Estimated by a model fitted to DFT

Task: estimate the estimated r2SCAN+rVV10 result for P-3m1 Ag2F(10-10) on Pnma Nb2C(100).
Answer: work of interfacial separation 3.3 J/m^2